Approximate values from a learned model for possibly hypothetical materials (not first-principles results).

## MnSn8 (P21/m), (10-1) surface
ML-DFT-r2SCAN results
adsorption energy of H by r2SCAN: 0.27 eV

## TiSb (P4/nmm), (001) surface
ML-DFT-r2SCAN results
adsorption energy of F by r2SCAN: -1.18 eV

## Mg4Zn6PdAs6 (Im-3m), (001) surface
ML-RPBE results
adsorption energy of H by RPBE: 0.17 eV

## Ir2Be2Pd (I4/mmm), (001) surface
an ML model of the study of adsorption in HSE06 (starting from r2SCAN+rVV10's structures) results
adsorption energy of CO by HSE06: -1.61 eV

## Hg3K2Ge2S8(120) surface (Aea2, #41)
ML-DFT-r2SCAN results
adsorption energy of NH3 by r2SCAN: -1.03 eV

## SrSnEu2O6(11-20) surface (R-3, #148)
ML-DFT-r2SCAN results
adsorption energy of S by r2SCAN: -0.35 eV

## Zn3Ir2Ba(010) surface (Cmcm, #63)
ML-DFT-r2SCAN results
adsorption energy of Cl by r2SCAN: -2.30 eV

## Ir3Mo3Si(10-10) surface (P6_3/m, #176)
ML-DFT-r2SCAN results
adsorption energy of F by r2SCAN: -1.35 eV